a-SiO<sub>2</sub>-MgO-SrO-Sc<sub>2</sub>O<sub>3</sub> (19.9 mol% MgO, 13.6 mol% SrO and 4.7 mol% Sc<sub>2</sub>O<sub>3</sub>, balance SiO<sub>2</sub>) was studied in an ML model of a learned potential, where its mass density (ρ) equals 2.84 g cm⁻³.